Properties predicted by machine learning.

We ran ML-r2SCAN+rVV10 on amorphous 77.3WO3·22.7La2O3 (remark: a learned potential made the glass) and found that its formation energy is -2.78 eV/atom.
We ran an ML model of the study of a defect (r2SCAN, against HSE06's band edges) on a copper interstitial defect in GaNb3O9 [Pmc21] (remark: further charges may be stable) and found that its defect's formation energy in mid-gap, under the growth that favours it is -0.82 eV.